Rough figures, taken from calculations and perturbed at random

## SiC (P63mc), vacancy-mediated As diffusion, 4H, on Si's site, paired with a vacancy of Si, charge +1
approximate r2SCAN results
remark: The program warned of excitonic_instability at the lowest form or on the highest hop, so an electronic state may not be the lowest; At the highest saddle the closed shell isn't the lowest electronic state; If the spin changes on the way, to 2 unpaired electrons, the barrier in r2SCAN could be as low as 5.51 eV
migration barrier (at least along [1 2 0]): 6.24 eV

## Cu2O (Pn-3m), interstitial cobalt diffusion, cuprite, charge 0, unpaired electrons: 3
approximate HSE06 results
remark: The search reached its limit of time before it had tried every likely hop, so a lower path is likelier than usual; Not every hop of the path was converged in the final supercell
migration barrier (in all three dimensions): 0.91 eV

## ZrSiO4 (I41/amd), S_O + V_O complex in charge state +2, zircon-type
approximate HSE06 results
migration barrier (in all three dimensions): 2.27 eV

## silicon, Sn_Si–V_Si complex in the 0 charge state
approximate r2SCAN results
remark: In r2SCAN, at the lowest form, the triplet lies only +0.04 eV from the closed shell before it relaxes, and it has a path only in the smaller cell
long-range migration barrier (in all three dimensions): 1.46 eV

## GaN, interstitial S with charge 0, wurtzite
approximate HSE06 results
migration barrier (within the (0 0 1) plane): 1.54 eV

## InP (F-43m), interstitial Sn atoms in the 0 charge state, zinc-blende
approximate r2SCAN results
migration energy (in all three dimensions): 0.83 eV

## rock-salt TiN, vacancy-mediated vanadium diffusion on the Ti sublattice
approximate DFT-r2SCAN results
three-dimensional migration energy: 3.66 eV

## GaP, As on the P site paired with a P vacancy with charge +1, zinc-blende
approximate r2SCAN results
migration barrier (in all three dimensions): 2.77 eV

## bcc Nb, Mo_Nb with a neighbouring V_Nb
approximate r2SCAN results
long-range migration barrier (in all three dimensions): 0.89 eV

## polar orthorhombic HfO2, -4 state of vacancy-assisted Zr on Hf sites (with V_Hf)
approximate r2SCAN results
remark: The r2SCAN search in 96 sites also met a path whose top is at only about 2.3 eV
migration barrier (within the (0 1 0) plane): 2.67 eV

## rhombohedral YOF, +3 state of Ga(i)
approximate HSE06 results
remark: In r2SCAN a form with the displaced host atom further from the guest, or the host further rearranged, lies up to 0.4 eV below the lowest compact form; In r2SCAN the search met a form with two or more host atoms on other elements' sites, 2.1 eV under the path's top
energy barrier for diffusion (excluding formation) (within the (0 0 1) plane): 1.92 eV

## AlN, Cr interstitial with charge +3, wurtzite, unpaired electrons: 3
approximate HSE06 results
migration enthalpy (within the (0 0 1) plane): 2.59 eV

## fluorite-type NiSi2, Mg_Ni bound to a nearest-neighbour Ni vacancy
approximate r2SCAN results
remark: In r2SCAN the search met a form with two or more host atoms on other elements' sites, 2.6 eV under the path's top; The r2SCAN search in 96 sites also met a path whose top is at only about 3.5 eV
activation energy for migration (in all three dimensions): 4.06 eV

## wurtzite ZnO, Ni interstitial, q = +2, unpaired electrons: 2
approximate r2SCAN results
migration enthalpy (within the (0 0 1) plane): 1.06 eV

## BAs (F-43m), +1 state of P(i), zinc-blende
approximate r2SCAN results
migration energy (in all three dimensions): 1.45 eV

## AlAs (F-43m), interstitial hafnium diffusion, zinc-blende, charge +1, unpaired electrons: 3
approximate HSE06 results
remark: If the spin changes on the way, to 1 unpaired electrons, the barrier in r2SCAN could be as low as 1.39 eV
migration barrier (in all three dimensions): 2.21 eV

## MgO (Fm-3m), S in interstitial configuration carrying total charge +2, rock-salt
approximate r2SCAN results
long-range migration barrier (within the (1 1 1) plane): 0.13 eV

## ZnTe (F-43m), interstitially diffusing In with charge +1, zinc-blende
approximate r2SCAN results
remark: The lowest form's or the saddle's largest moves, in the smaller cell and then in HSE06, add up to over 0.8 Å, so HSE06's value is less sure
migration energy (in all three dimensions): 0.66 eV

## Al2O3, In interstitial, q = +1, corundum
approximate r2SCAN results
migration energy (along [0 0 1]): 1.37 eV

## InGaZnO4 (P2/m), interstitial Ag atoms [+2], ordered crystalline, unpaired electrons: 1
approximate r2SCAN results
remark: In r2SCAN a form with the displaced host atom further from the guest, or the host further rearranged, lies up to 0.2 eV below the lowest compact form
migration enthalpy (along [0 1 0]): 0.42 eV

## YF3, -1 state of Sb atom at an interstitial site, orthorhombic
approximate r2SCAN results
remark: The r2SCAN search in 64 sites also met a path whose top is at only about 0.5 eV; The lowest form's or the saddle's largest moves, in the smaller cell and then in HSE06, add up to over 0.8 Å, so HSE06's value is less sure
migration barrier (within the (0 1 0) plane): 1.24 eV

## InGaAs2, interstitial Ni atoms, q = 0, ordered zinc-blende
approximate r2SCAN results
diffusion barrier (in all three dimensions): 0.6 eV

## Ga2O3, Mg on the Ga site paired with a Ga vacancy carrying total charge -4, β-phase
approximate r2SCAN results
remark: The guest and the vacancy have formal charges of one sign, so they may repel, and be kept together only by the definition
migration enthalpy (along [0 1 0]): 2.32 eV

## La2O3, H interstitial carrying total charge +1, hexagonal
approximate r2SCAN results
energy barrier for diffusion (excluding formation) (within the (0 0 1) plane): 0.39 eV

## α-quartz SiO2, interstitial C atom, q = 0
approximate r2SCAN results
remark: The r2SCAN search in 72 sites also met a path whose top is at only about 2.5 eV; The lowest form's or the saddle's largest moves, in the smaller cell and then in HSE06, add up to over 0.8 Å, so HSE06's value is less sure
long-range migration barrier (in all three dimensions): 3.55 eV

## HfZrO4 (Pc), interstitial Ge with charge 0, ordered ferroelectric
approximate HSE06 results
hopping barrier for long-range diffusion (along [0 0 1]): 1.07 eV

## MoS2, Pt_i carrying total charge 0, bulk 2H
approximate HSE06 results
remark: r2SCAN's barrier changed by -0.10 eV from the smaller supercell to the larger, so it may not be converged in the cell's size
long-range migration barrier (within the (0 0 1) plane): 0.97 eV

## LiTaO3 (R3c), Br atom at an interstitial site in charge state +1, rhombohedral
approximate r2SCAN results
migration energy (along [1 2 -1]): 1.46 eV

## LaAlO3, +2 state of Ti on interstitial sites, rhombohedral
approximate r2SCAN results
remark: At the highest saddle the closed shell isn't the lowest electronic state; If the spin changes on the way, to 2 unpaired electrons, the barrier in r2SCAN could be as low as 0.64 eV; If the spin changes on the way, to 2 unpaired electrons, the barrier in HSE06 could be as low as 0.59 eV
activation energy for migration (along [1 2 -1]): 0.73 eV

## monoclinic ZrO2, N on interstitial sites carrying total charge +3
approximate r2SCAN results
migration barrier (within the (1 0 0) plane): 1.44 eV

## Rh, He_int, fcc
approximate r2SCAN results
migration barrier (in all three dimensions): 0.45 eV

## rock-salt TaC, Co(Ta) diffusing via V(Ta)
approximate r2SCAN results
remark: The search reached its limit of time before it had tried every likely hop, so a lower path is likelier than usual; The lowest form has the vacancy as far from the guest as the definition allows, so they may repel, and be kept together only by the definition
energy barrier for diffusion (excluding formation) (in all three dimensions): 3.57 eV